## Sc5Mg2Rh2Sn in P4/mbm, tetragonal
ML-r2SCAN results
plasma frequency: 2.46 eV

## Nb2VIn2 in P4/mbm, tetragonal
ML-r2SCAN results
plasma frequency: 2.19 eV

## Ac3TiMnZn2Co4Rh2 in P4/mmm
ML-r2SCAN results
plasma frequency: 2.41 eV

## LaPdCuAl2 in I-4m2, tetragonal
ML-r2SCAN results
plasma frequency: 5.09 eV